## Y2Au/c-BN(001) Schottky junction
ML-r2SCAN with HSE06 band edges results
remark: this method failed a lab check
Schottky barrier to the conduction band: 3.44 eV

## Ba2ZnSbAs [Cmc21]
ML-r2SCAN+rVV10 results
effective mass of electrons: 0.42 mₑ

## AlLiC [Pnma], Si_Al
ML-DD-RSH-CAM results
remark: further charges may be stable
(-1/0) defect level above the top of the valence band: 2.27 eV

## ZnAl2Se4 [P-42m]
ML-HSE06 results
high-frequency dielectric constant ε∞: 5.59

## ScMgSe2 [P-3m1]
ML-r2SCAN results
E_f: -1.62 eV per atom

## melt-quenched amorphous Ge0.19Sb0.35Te0.46
ML-r2SCAN+rVV10 results
remark: a learned potential made the glass
Young's modulus of elasticity: 24.7 GPa

## amorphous Co44Si35Nb21 oxide
ML-r2SCAN+rVV10 results
remark: a learned potential made the glass
formation energy: -2.53 eV per atom

## amorphous Hf66Si34 oxynitride with 40% N
ML-r2SCAN+rVV10 results
remark: a learned potential made the glass
Young's modulus of elasticity: 149 GPa

## WV/amorphous HfO2 stack
ML-r2SCAN results
remark: a learned potential made the glass; this method failed a lab check
eWF: 3.81 eV

## SnLu4O7 [P2_1]
ML-B3LYP results
remark: without LO-TO splitting
highest phonon wavenumber at q = 0 (without LO–TO splitting): 674 cm-1

## Mo9AgTcZn4Ti3 [P6/mmm]
ML-r2SCAN results
bulk elastic modulus: 195 GPa

## amorphous SiO2/HfO2 with a mixed-oxide dipole layer (75% Mg, 25% Be)
ML-r2SCAN results
remark: a learned potential made the glass; this method failed a lab check; the HfO2 is largely crystalline
Vt shift: -0.259 V

## MoMgCa2O6 [P2_1/c], V_Mg migration, ion charge: 2, path: the easiest
ML-HSE06 on a learned potential's paths results
barrier height for migration: 3.33 eV

## Pt3Ga12Cs18C3S32 [C2/m], vanadium substituting for gallium, in the growth that favours it most
ML-r2SCAN+rVV10 with HSE06 band edges results
remark: further charges may be stable
formation energy (EF = Eg/2): 1.12 eV

## Ag2BaSe2 [Cmcm], V_Ag^{0}, Ag-rich
ML-r2SCAN results
E_form: 0.52 eV

## MoPb2S5 [Imm2]
ML-r2SCAN+U results
remark: without LO-TO splitting
highest phonon wavenumber at q = 0 (without LO–TO splitting): 477 cm-1

## SrCo2O4 [Pmmn]
ML-HSE06 results
E_f: -1.81 eV per atom

## Sc2GaCo3Zr3 [Imm2]
ML-r2SCAN results
bulk elastic modulus: 112 GPa

## YNa3O3(0001) surface [R-3]
ML-r2SCAN results
valence band maximum below the vacuum level: 2.83 eV

## Nb5Se8 [Cmmm]
ML-r2SCAN+rVV10 results
bulk elastic modulus: 74 GPa

## melt-quenched amorphous Hf0.46Y0.26Al0.16La0.12O1.73
ML-r2SCAN results
remark: a learned potential made the glass
static relative permittivity: 18.5

## amorphous SiO2/HfO2 with an oxide layer of 50% B and 50% Ge
ML-r2SCAN results
remark: a learned potential made the glass; this method failed a lab check; the HfO2 is largely crystalline
Vt shift: -0.146 V

## OsMg2H4 [Cmcm]
ML-r2SCAN results
shear modulus μ: 45.7 GPa

## GeAs(100) surface [C2/m]
ML-r2SCAN results
valence band maximum below the vacuum level: 5.27 eV